Task: estimate the ML-r2SCAN result for orthorhombic F8Mg2SrZn in Cmmm, #65 (T = 300 K).
Answer: kL (no isotope scattering) 3.6 W/(m·K)

Q: What does ML-r²SCAN+rVV10 give for rhombohedral Cl3Cr in R-3, #148 (T = 300 K)?
A: The kL (no isotope scattering) is 7.4 W/(m·K).

Task: estimate the ML-r2SCAN result for RbLu(SeO4)2 in P-3 (temperature: 300).
Answer: r2SCAN-BTE orientationally averaged lattice thermal conductivity at room temperature in the isotopically pure limit 0.88 W/(m·K)

Q: What does ML-r²SCAN+rVV10 give for rhombohedral Ac2PaS6Tl in R3, #146 (temperature: 300)?
A: The r2SCAN-BTE orientationally averaged lattice thermal conductivity at room temperature in the isotopically pure limit is 1.25 W/(m·K).

Q: What does ML-r²SCAN+U give for SnAl2Po4 in I41/amd (at 300 K)?
A: The kL (no isotope scattering) is 0.87 W/(m·K).

Q: What does ML-r2SCAN give for RbTl2ScF6 in P21/c (at 300 K)?
A: The kL (no isotope scattering) is 0.49 W/(m·K).

Task: estimate the ML-r²SCAN+rVV10 result for tetragonal AsGa2Sb in P-4m2, #115 (temperature: 300).
Answer: r2SCAN-BTE orientationally averaged lattice thermal conductivity at room temperature in the isotopically pure limit 27.6 W/(m·K)

Task: estimate the ML-r2SCAN result for orthorhombic CdGa2O4 in Pnma, #62 (T = 300 K).
Answer: kL (no isotope scattering) 5.6 W/(m·K)

Q: What does ML-r²SCAN+rVV10 give for rhombohedral Sc2Se6Sr3 in R-3m, #166 (T = 300 K)?
A: The kL (no isotope scattering) is 2.80 W/(m·K).

Q: What does ML-r2SCAN give for BaRaTiSnO6 in P-1 (at 300 K)?
A: The kL (no isotope scattering) is 4.2 W/(m·K).

Q: What does ML-r²SCAN+rVV10 give for tetragonal CdGa2Te4 in I-4, #82 (temperature: 300)?
A: The r2SCAN-BTE orientationally averaged lattice thermal conductivity at room temperature in the isotopically pure limit is 3.6 W/(m·K).

Task: estimate the ML-r2SCAN result for tetragonal Al2Se4Zn in I-4, #82.
Answer: r2SCAN-BTE orientationally averaged lattice thermal conductivity at room temperature in the isotopically pure limit 9.5 W/(m·K)

Task: estimate the ML-r²SCAN+U+rVV10 result for triclinic Br6K2TiTl in P-1, #2 (T = 300 K).
Answer: kL (no isotope scattering) 0.35 W/(m·K)

Q: What does ML-r2SCAN give for monoclinic InO4Ta in P2/c, #13 (T = 300 K)?
A: The kL (no isotope scattering) is 12.3 W/(m·K).

Task: estimate the ML-r²SCAN+rVV10 result for tetragonal Cd10Mg4SiTe16 in I-42m, #121 (T = 300 K).
Answer: kL (no isotope scattering) 1.98 W/(m·K)

Task: estimate the ML-r2SCAN result for monoclinic Cr3KSe5 in C2/m, #12 (T = 300 K).
Answer: kL (no isotope scattering) 3.6 W/(m·K)